A fitted model's guesses for materials that may not exist (not first-principles results).

Calculations on strontium thorium selenide (Sr₂ThSe₄) in Cmmm with ML-r²SCAN yield a volume of 33.7 Å³ per atom.